Machine-learning estimates, not calculations

{"formula": "Ti2InN(0001)/LaN(100)", "xc": "ML-r2SCAN+rVV10", "remark": "this method failed a lab check: work of separation", "ideal work of separation [J/m^2]": 2.34}
{"formula": "Ba2CaWO6(110)/SrHfO3(101)", "xc": "ML-r2SCAN+rVV10", "ideal work of separation [J/m^2]": 2.72}
{"formula": "VRh3(100)/Pd3B(001)", "xc": "ML-r2SCAN+rVV10", "ideal work of separation [J/m^2]": 4.11}
{"formula": "Ag(111)/K2S(110)", "xc": "ML-r2SCAN+rVV10", "remark": "this method failed a lab check: work of separation", "ideal work of separation [J/m^2]": 0.6}